{"formula": "tetragonal intermetallic ZrPd5Ga2", "sg": "I4/mmm", "xc": "ML-r2SCAN", "E_f [eV atom⁻¹]": -0.71}
{"formula": "amorphous niobium silicon zirconium oxide (Nb0.65Si0.29Zr0.06O2.325)", "xc": "ML-r2SCAN+rVV10", "remark": "a learned potential made the glass", "Young modulus [GPa]": 63}
{"formula": "tetragonal intermetallic Nb8Zn(112)", "sg": "I4/mmm", "xc": "ML-r2SCAN", "surface energy [J m-2]": 2.31}
{"formula": "EuIn10Pt4Au2", "sg": "Pmmm", "case": "(011) surface", "xc": "ML-r2SCAN", "surface energy [J m-2]": 0.88}
{"formula": "Ta2MoC2", "sg": "P63/mmc", "xc": "ML-PBEsol", "incompressibility [GPa]": 306}
{"formula": "orthorhombic intermetallic Ba3Pd2Sn7", "sg": "Cmmm", "xc": "ML-r2SCAN", "E_f [eV atom⁻¹]": -0.62}
{"formula": "Sn(100) on LaPO4(010) (monazite structure)", "xc": "ML-r2SCAN+rVV10", "remark": "this method failed a lab check", "work of separation [J m-2]": 0.38}
{"formula": "NaYS2(10-11) grown on hexagonal CdS(0001)A, lattice match 2", "xc": "ML-r2SCAN+rVV10", "remark": "this method failed a lab check", "work of separation [J m-2]": 0.84}